| compound | symmetry | method | intrinsic resistivity at 300 K [μΩ-cm] |
|---|---|---|---|
| TiSiAs | Pnma, no. 62 | ML-DFT-PBEsol | 32.0 |